Estimated by a model fitted to DFT

Within estimated r²SCAN+rVV10, Pmn21 WTe2(001) on Pmmm KAuO2(001) (remark: this method failed a lab check: work of separation) is found to have a work of separation of 0.2 J/m2.
Within estimated r²SCAN+rVV10, orthorhombic CoGe2(111) covered by face-centered cubic Pd(111) is found to have a work of separation of 3.3 J/m2.
Within estimated r²SCAN+rVV10, tetragonal Mo5Ge3(100) covered by cubic YPo(100) is found to have a work of separation of 1.8 J/m2.
Within estimated r²SCAN+rVV10, triclinic Mg2V2O7(001) covered by tetragonal CoPt(100) (remark: this method failed a lab check: work of separation) is found to have a work of separation of 1.4 J/m2.
ilmenite-type CaSnO3(01-12) covered by hexagonal Sc5Si3(10-10) was studied in estimated r²SCAN+rVV10 (remark: this method failed a lab check: work of separation), where its work of separation equals 3 J/m2.
cubic CdS(110) covered by tetragonal Ba2ZnN2(110) was studied in estimated r²SCAN+rVV10, where its work of separation equals 0.9 J/m2.
R-3m NiCl2(0001) on P-43m Cu3VS4(110) was studied in estimated r²SCAN+rVV10, where its work of separation equals 0.3 J/m2.
hexagonal BeO(10-10) covered by rhombohedral Bi2Te3(0001) was studied in estimated r²SCAN+rVV10, where its work of separation equals 0.3 J/m2.
Pm-3m LaMg(110) on P63/mmc Ti2AlC(0001) was studied in estimated r²SCAN+rVV10, where its work of separation equals 2.6 J/m2.
Pmmn TaNi3(010) on P63/mmc MnBi(10-10) was studied in estimated r²SCAN+rVV10, where its work of separation equals 2.9 J/m2.
Within estimated r²SCAN+rVV10, cubic ZnS(110) covered by C15 PrPt2(111) (remark: this method failed a lab check: work of separation) is found to have a work of separation of 1.7 J/m2.
P41212 Ti5Si4(100) on Pbam Pb3O4(110) was studied in estimated r²SCAN+rVV10 (remark: this method failed a lab check: work of separation), where its work of separation equals 2.8 J/m2.
Fm-3m TiN(100) on P6/mmm ThIr5(10-10) was studied in estimated r²SCAN+rVV10, where its work of separation equals 2.4 J/m2.
Pm-3m YPd3(111) on P-6m2 MoC(11-20) was studied in estimated r²SCAN+rVV10, where its work of separation equals 3.8 J/m2.
cubic YB12(110) covered by tetragonal Nb5Te4(110) was studied in estimated r²SCAN+rVV10, where its work of separation equals 1.7 J/m2.
Within estimated r²SCAN+rVV10, face-centered cubic Al(111) covered by cubic Pd3Sn(110) is found to have a work of separation of 3.6 J/m2.